Please note that all values here are machine-learned estimates of the indicated method's results, not actual calculations or measurements. Some random noise has been added.

In the ML-r2SCAN description of rutile-type MgF2(110) covered first with a sheet density of 1.0e15 S atoms per cm² and then with Al(111) (remark: not checked against measurements), the relaxed interfacial work of separation is 0.06 J/m².
In this work, the relaxed separation work (lower of the values for leaving the impurity on the film or on the substrate) for Al(111) deposited over O at a coverage of 0.15 ML on HfSi2(101) (C49 structure) (remark: not checked against measurements) at the ML-r2SCAN level is 1.55 J/m2.
For reference, the ML-r2SCAN separation energy per unit area (after relaxation, impurity kept on the side that minimizes the energy) for Sb(0001) on NiSi(011) (MnP structure) with a sheet density of 5.0e14 Cr atoms per cm² where the two meet (remark: not checked against measurements) is about 1.28 J/m².
Evaluating the relaxed work of adhesion for the Ni(111)/SnO2(100) (rutile structure) junction incorporating O at an areal density of 5.8 nm^-2 (remark: not checked against measurements) with ML-r2SCAN gives 0.6 J/m².
ML-r2SCAN+rVV10 predicts the work of separation after relaxation for the Au(111)/TiN(001) (rock salt structure) junction incorporating 3.4 H atoms per square nanometre (remark: this method has passed no lab check, and failed one on pairs that react) to be 1.3 J/m2.
Using ML-r2SCAN+rVV10, we find that the film-substrate work of separation (including relaxation, with the impurity remaining on the surface where it is more stable) for an interface holding a sheet density of 2.3e14 B atoms per cm² between Pd(111) and MgAl2O4(001) (spinel structure) (remark: this method failed a lab check: a work of adhesion's change between two substrates) is 1.3 J/m².
The interfacial work of separation for the Bi(0001)/Sc-ended ScB2(0001) (aluminium diboride structure) boundary decorated with N at a dose of 9.9e14 cm^-2 (remark: this method has passed no lab check, and failed one on pairs that react), according to ML-r2SCAN+rVV10, is about 0.9 J/m².
In the case of rock salt-type TiC(110) covered first with F impurities at 3.2e14 cm⁻² and then with W(110) (remark: not checked against measurements), the separation energy per unit area (after relaxation, impurity kept on the side that minimizes the energy) from ML-r2SCAN is 3.0 J/m².
As for AgMg(110) on fluorite-type CoSi2(111) with F impurities at 8.2e14 cm⁻² trapped beneath the film (remark: this method has passed no lab check, and failed one on pairs that react), the relaxed work of adhesion with ML-r2SCAN+rVV10 comes out at about 1.0 J/m².
For reference, the ML-r2SCAN work of separation (relaxed separated slabs minus the joined interface, per unit area, with the impurity on its preferred side) for the Ir(001)/lithium niobate-type LiTaO3(10-10) interface with N impurities at 7.1e14 cm⁻² (remark: not checked against measurements) is 0.33 J/m2.
Property: interfacial work of separation (both surfaces relaxed, impurity retained by the one that binds it more strongly); system: the In(101)/ZrO2(111) (baddeleyite structure) boundary decorated with O impurities at 8.1e14 cm⁻² (remark: this method failed a lab check: a work of adhesion's change between two substrates); ML-r2SCAN+rVV10 value: 1.3 J/m².
